Rough figures, taken from calculations and perturbed at random

β-gallia, Ge_i migration, doubly positive; approximate DFT (r2SCAN); migration barrier height along [0 1 0] 1.15 eV
zinc telluride, migration of the Li_Zn–V_Zn pair, triply negative; approximate hybrid DFT (HSE06) (remark: The guest and the vacancy have formal charges of one sign, so they may repel, and be kept together only by the definition); E_mig for 3D diffusion 1.72 eV
aluminium nitride, Cr_i migration, net charge 0; approximate hybrid DFT (HSE06) (remark: At the highest saddle the closed shell isn't the lowest electronic state; If the spin changes on the way, to 4 unpaired electrons, the barrier in r2SCAN could be as low as 1.31 eV; If the spin changes on the way, to 4 unpaired electrons, the barrier in HSE06 could be as low as 1.23 eV; If the spin changes on the way, to 2 unpaired electrons, the barrier in r2SCAN in the smaller cell could be as low as 1.58 eV); Em in the (0 0 1) plane 2.42 eV
ordered ferroelectric hafnium zirconate, In_i migration, triply positive; approximate DFT (r2SCAN) (remark: r2SCAN's barrier changed by +0.40 eV from the smaller supercell to the larger, so it may not be converged in the cell's size); migration barrier height along [1 0 0] 2.38 eV